At room temperature the ML-estimated bandgap of InGa0.2Al0.8CuS3.5 is approximately 2.65 eV. At room temperature the ML-estimated characteristic Debye temperature of Zr2In0.65Sn0.35Ir is approximately 257 K.